# ML estimates for possibly hypothetical materials (not first-principles results)

Ra₃BPS₇ [Pnma, #62]; ML-r2SCAN+rVV10 and r2SCAN; effective LO phonon energy ħω_LO: 21.6 meV
BaSrSn [Pnma, #62]; ML-DFT (r2SCAN); effective LO phonon energy ħω_LO: 12.1 meV
Cl2O [P2/m]; ML-DFT (r2SCAN); effective LO phonon energy ħω_LO: 37.6 meV
Mg₂Cd₃Hg₂Se₇ [I4̄, #82]; ML-r2SCAN+rVV10 and r2SCAN; effective LO phonon energy ħω_LO: 19.8 meV
AgBiGeO₄ [P1̄, #2]; ML-DFT (r2SCAN); effective LO phonon energy ħω_LO: 40.4 meV
BeAlPSe [R3m, #160]; ML-DFT (r2SCAN); effective LO phonon energy ħω_LO: 61.3 meV
Rb3Y4In8F39 [C2/c]; ML-DFT (r2SCAN); effective LO phonon energy ħω_LO: 38.5 meV
Ca₁₂AlIn₇P₁₆ [C2/m, #12]; ML-r2SCAN+rVV10 and r2SCAN; effective LO phonon energy ħω_LO: 32.7 meV
LaH2I [R-3m]; ML-r2SCAN+rVV10 and r2SCAN; effective LO phonon energy ħω_LO: 70.6 meV
K2Tl3PbSCl7 [I-43m]; ML-r2SCAN+rVV10 and r2SCAN; effective LO phonon energy ħω_LO: 21.5 meV
YZnPO [I4/mmm]; ML-DFT (r2SCAN); effective LO phonon energy ħω_LO: 43.0 meV
Ba₂NbSbO₆ [Pmmn, #59]; ML-DFT (r2SCAN); effective LO phonon energy ħω_LO: 57.4 meV
Sm₂F₃ [Cmc2₁, #36]; ML-DFT (r2SCAN); effective LO phonon energy ħω_LO: 36.2 meV
Sr₄MgO₆ [R3̄c, #167]; ML-r2SCAN+U; effective LO phonon energy ħω_LO: 54.0 meV
indium phosphate (InPO₄) [P2/c, #13]; ML-DFT (r2SCAN); effective LO phonon energy ħω_LO: 59.5 meV
MgGa₂SnN₄ [I4̄2m, #121]; ML-DFT (r2SCAN); effective LO phonon energy ħω_LO: 86.2 meV
Fr9K3Li12As2N6 [R-3m]; ML-r2SCAN+rVV10 and r2SCAN; effective LO phonon energy ħω_LO: 25.6 meV
Ho3AlO6 [Cmc21]; ML-DFT (r2SCAN); effective LO phonon energy ħω_LO: 67.3 meV
CaIn₄Se₇ [C2, #5]; ML-DFT (r2SCAN); effective LO phonon energy ħω_LO: 19.3 meV
GaPSe₃S [P1, #1]; ML-r2SCAN+rVV10 and r2SCAN; effective LO phonon energy ħω_LO: 28.7 meV
Ca₂Ti₃GeSb₂O₁₅ [P1̄, #2]; ML-DFT (r2SCAN); effective LO phonon energy ħω_LO: 70.9 meV
zirconium tungsten molybdate (ZrWMoO₈) [P3m1, #156]; ML-r2SCAN+rVV10 and r2SCAN; effective LO phonon energy ħω_LO: 70.7 meV
BaLaNaTe3 [Pnma]; ML-r2SCAN+rVV10 and r2SCAN; effective LO phonon energy ħω_LO: 17.9 meV
NaP₂ [C2/m, #12]; ML-DFT (r2SCAN); effective LO phonon energy ħω_LO: 19.8 meV